# Output of a DFT surrogate for real and hypothetical materials (not calculations)

We ran ML-r²SCAN, quasi-harmonic to first order on CsSc3Hf2N6 (P-3m1) and found that its r²SCAN orientation-averaged coefficient of linear thermal expansion at 300 K is 9.4 10⁻⁶/K.

When La2PdSn8 (P4/mmm) is calculated with ML-r²SCAN, quasi-harmonic to first order, the r²SCAN orientation-averaged coefficient of linear thermal expansion at 300 K is 17.3 10⁻⁶/K.